Output of a DFT surrogate (not simulated directly):

Calculations on BeBr2 (space group I-42d) with ML-r2SCAN+rVV10 yield an elastic tensor component C11 of 28 GPa.

Calculations on LaPb3 on GaN(10-10) with ML-r2SCAN with HSE06 band edges (remark: this method failed a lab check) yield a p-type SBH of 2.21 eV.